| formula | space group | system | functional | remark | result |
|---|---|---|---|---|---|
| amorphous Al59Hf41 oxynitride with 34% N | - | - | ML-r²SCAN+rVV10 | a learned potential made the glass | formation energy per atom -2.72 eV atom⁻¹ |
| Ca2SnO4 | I4/mmm | - | ML-r2SCAN meta-GGA | - | electronic part of the relative permittivity (ε_el) 3.65 |
| Zr2O3(0001) [R-3c]/AgScSe2(0001) [P-3m1] interface | - | - | ML-r²SCAN+rVV10 with HSE06 band edges | this method failed a lab check | electron Schottky barrier 0.07 eV |
| CsBaTiAsO6 | Cmcm | - | ML-HSE06 hybrid DFT | - | predicted band-gap energy 3.49 eV |
| Ti2NS2 | R-3m | (01-12) surface | ML-r²SCAN+rVV10 | - | workfunction 5.28 eV |
| CsNbO3 | P21/c | - | ML-r2SCAN meta-GGA | - | shear modulus of elasticity 16.7 GPa |
| indium-lanthanum-tellurium glass (41 at.% In, 28 at.% La and 31 at.% Te) | - | - | ML-r²SCAN+rVV10 | a learned potential made the glass | Young's modulus of elasticity 42.1 GPa |
| Al0.5625Ga0.4375As0.4375P0.5625/Al0.75Ga0.25As0.9375Sb0.0625 on ZnS0.3125Se0.6875(001) | - | - | ML-HSE06 + SOC | this method failed a lab check | CBO (Al0.75Ga0.25As0.9375Sb0.0625 relative to Al0.5625Ga0.4375As0.4375P0.5625) 0.00 eV |
| Zr-La-Ti-Zn-O glass (cation ratio Zr:La:Ti:Zn = 45:40:10:5) | - | - | ML-r²SCAN+rVV10 | a learned potential made the glass | formation energy per atom -3.63 eV atom⁻¹ |
| NdAg2Si2 | I4/mmm | (001) surface | ML-r2SCAN meta-GGA | - | E_surf 1.32 J m-2 |
| Al5C3N | P63/mmc | H_i | an ML model of the study of a defect (r²SCAN, against HSE06's band edges, with one trapped carrier's self-interaction removed) | further charges may be stable | E_form (mid-gap Fermi level, growth conditions favoring the defect) 1.18 eV |
| SrSn3F12 | C2 | - | ML-r2SCAN meta-GGA | - | electron band mass 1.34 mₑ |
| Y8Bi3TeS4 | R-3m | - | ML-r2SCAN meta-GGA | - | ω_p 2.95 eV |
| Sr2DyNbO6 | P21/c | interstitial Al, in the growth that favours it most | ML-r²SCAN with HSE06 band edges | further charges may be stable | defect formation energy with E_F halfway between the VBM and CBM -1.13 eV |
| LaNbO4 | C2/c | Mg on La's site | ML-r²SCAN with HSE06 band edges | further charges may be stable | transition level ε(0/+1) measured from the VBM 0.88 eV |
| Sc2ZrN | P-6m2 | (10-11) facet | ML-r2SCAN meta-GGA | - | E_surf 1.52 J m-2 |
| Ba2PuZrO6 | Cm | - | ML-r2SCAN meta-GGA | - | bulk modulus B_0 130 GPa |
| interface of Al0.6875In0.3125P with Al0.625Ga0.375As0.0625P0.9375 grown on GaAs(110) | - | - | ML-HSE06 + SOC | this method failed a lab check | CBO (Al0.625Ga0.375As0.0625P0.9375 relative to In0.3125Al0.6875P) -0.04 eV |
| I41md NbP(001) on I4/mmm Ba4As2O(001) | - | - | ML-r²SCAN+rVV10 with HSE06 band edges | this method failed a lab check | electron Schottky barrier -0.10 eV |
| Fe2PtO4 | P4/ncc | (221) facet | ML-r2SCAN meta-GGA | - | E_surf 1.21 J m-2 |
| NbPdGe | P-62m | neutral Pd vacancy, Pd-rich | ML-r2SCAN meta-GGA | - | ΔE_f 1.36 eV |
| P42/mnm TaO2(100) on Pnma PdGe(111) | - | - | ML-r²SCAN+rVV10 | this method failed a lab check | interfacial work of separation 1.00 J m-2 |
| Bi-Al-Te-W-O glass (cation ratio Bi:Al:Te:W = 41:29:24:6) | - | - | ML-r²SCAN with HSE06's shift | a learned potential made the glass; this method failed a lab check | predicted optical band gap (Tauc) 3.68 eV |
| Hf2InAl | P4/mmm | (001) surface | ML-r2SCAN meta-GGA | - | E_surf 1.80 J m-2 |